## InBrCl (space group C2/m)
ML-r2SCAN+rVV10 shifted to the HSE06 gap results
birefringence at 589 nm: 0.3

## Cs6SrCl8 (space group R-3, no. 148)
ML-r2SCAN+rVV10 shifted to the HSE06 gap results
birefringence at 589 nm: 0.0023

## Ca2BiNb2O8 (space group P-1, no. 2)
ML-r2SCAN+U shifted to the HSE06 gap results
birefringence at 589 nm: 0.6

## KNa2SbCl6 (space group R3, no. 146)
ML-r2SCAN+rVV10 shifted to the HSE06 gap results
birefringence at 589 nm: 0.014

## Mn(GaH4)2 (space group I4_1/acd, no. 142)
ML-r2SCAN shifted to the HSE06 gap results
birefringence at 589 nm: 0.03

## Sr3Re2S10 (space group C2/m, no. 12)
ML-r2SCAN shifted to the HSE06 gap results
birefringence at 589 nm: 0.4

## MgPtTeO6 (space group P-31c, no. 163)
ML-r2SCAN shifted to the HSE06 gap results
birefringence at 589 nm: 0.23

## Sb9Se16S9 (space group P1, no. 1)
ML-r2SCAN shifted to the HSE06 gap results
birefringence at 589 nm: 0.7